Estimates from a network trained on simulations:

ML-r²SCAN+rVV10 predicts that Al4In2Sb3As3 [R3m] (temperature: 300) has an isotopically pure average lattice thermal conductivity at 300 K (r2SCAN, BTE) of 17.0 W/m-K.

ML-r²SCAN gives SrHfSnS5 [Pbam] an isotopically pure average lattice thermal conductivity at 300 K (r2SCAN, BTE) of 1.84 W/m-K.

ML-r²SCAN predicts that K7Nb(SO4)6 [R-3] (at 300 K) has a κL (isotopically pure) of 0.62 W/m-K.

ML-r²SCAN predicts that NaP2H3PtO9 [P21/c] has an isotopically pure average lattice thermal conductivity at 300 K (r2SCAN, BTE) of 2.29 W/m-K.

ML-r²SCAN predicts that CsVO2Cl2 [Pnma] has an isotopically pure average lattice thermal conductivity at 300 K (r2SCAN, BTE) of 0.61 W/m-K.

ML-r²SCAN gives KY(CO3)2 [C2/c] an isotopically pure average lattice thermal conductivity at 300 K (r2SCAN, BTE) of 1.41 W/m-K.

ML-r²SCAN+rVV10 predicts that NaYS2 [P63/mmc] has an isotopically pure average lattice thermal conductivity at 300 K (r2SCAN, BTE) of 4.8 W/m-K.

ML-r²SCAN+U predicts that Y2CdGeO6 [P21/c] (at 300 K) has a κL (isotopically pure) of 3.8 W/m-K.

ML-r²SCAN+rVV10 predicts that Mg2Ga2Se3S2 [P-3m1] (at 300 K) has a κL (isotopically pure) of 8.0 W/m-K.

ML-r²SCAN+U gives Ba2GaNbO6 [Fm-3m] (at 300 K) a κL (isotopically pure) of 7.4 W/m-K.

ML-r²SCAN gives RbCeTeSe [P-1] (temperature: 300) an isotopically pure average lattice thermal conductivity at 300 K (r2SCAN, BTE) of 1.90 W/m-K.

ML-r²SCAN+rVV10 predicts that CdPo [P63mc] (temperature: 300) has an isotopically pure average lattice thermal conductivity at 300 K (r2SCAN, BTE) of 2.05 W/m-K.

ML-r²SCAN+U predicts that Ba4Mn3O10 [Cmce] (at 300 K) has a κL (isotopically pure) of 3.09 W/m-K.

ML-r²SCAN gives Bi16O25 [I-42m] (at 300 K) a κL (isotopically pure) of 0.77 W/m-K.

ML-r²SCAN gives CaCF [Fdd2] (at 300 K) a κL (isotopically pure) of 3.6 W/m-K.

ML-r²SCAN predicts that Al4InBiSbAs3 [P21/c] (at 300 K) has a κL (isotopically pure) of 10.2 W/m-K.

ML-r²SCAN predicts that Bi2GeSe5 [P21/c] (at 300 K) has a κL (isotopically pure) of 0.49 W/m-K.

ML-r²SCAN+rVV10 predicts that AgZn2FeTe4 [I-42m] has an isotopically pure average lattice thermal conductivity at 300 K (r2SCAN, BTE) of 3.6 W/m-K.

ML-r²SCAN gives GaAl2Sb3 [P63mc] (temperature: 300) an isotopically pure average lattice thermal conductivity at 300 K (r2SCAN, BTE) of 40 W/m-K.

ML-r²SCAN gives Sr2Nb6Cl8OF8 [I4/m] (temperature: 300) an isotopically pure average lattice thermal conductivity at 300 K (r2SCAN, BTE) of 1.44 W/m-K.

ML-r²SCAN+rVV10 predicts that Rb2CdSiTe4 [I-42m] (at 300 K) has a κL (isotopically pure) of 1.03 W/m-K.

ML-r²SCAN+rVV10 gives RbLaSe4 [P4/nbm] (at 300 K) a κL (isotopically pure) of 1.49 W/m-K.

ML-r²SCAN+U gives Ce4MnZnO8 [Fd-3m] (at 300 K) a κL (isotopically pure) of 5.4 W/m-K.

ML-r²SCAN gives CsAuGeS4 [P42/mnm] (at 300 K) a κL (isotopically pure) of 1.01 W/m-K.

ML-r²SCAN+rVV10 gives ordered Cd0.8Zn0.2Te [I-4] an isotopically pure average lattice thermal conductivity at 300 K (r2SCAN, BTE) of 4.3 W/m-K.

ML-r²SCAN+U predicts that AgNiCrF6 [P-31c] (at 300 K) has a κL (isotopically pure) of 2.06 W/m-K.

ML-r²SCAN+rVV10 gives AsSe2 [Im-3] (temperature: 300) an isotopically pure average lattice thermal conductivity at 300 K (r2SCAN, BTE) of 0.66 W/m-K.

ML-r²SCAN gives BiNb7O19 [Pc] (temperature: 300) an isotopically pure average lattice thermal conductivity at 300 K (r2SCAN, BTE) of 1.60 W/m-K.

ML-r²SCAN gives SrLa2O4 [I4/mmm] (at 300 K) a κL (isotopically pure) of 3.4 W/m-K.

ML-r²SCAN+rVV10 predicts that ordered Mg0.5Zn0.5AlSbTe [P1] (temperature: 300) has an isotopically pure average lattice thermal conductivity at 300 K (r2SCAN, BTE) of 12.0 W/m-K.

ML-r²SCAN+U gives RbH3As4O12 [P1] (at 300 K) a κL (isotopically pure) of 1.59 W/m-K.

ML-r²SCAN+rVV10 gives Sr2SeCl2 [P-3m1] an isotopically pure average lattice thermal conductivity at 300 K (r2SCAN, BTE) of 3.22 W/m-K.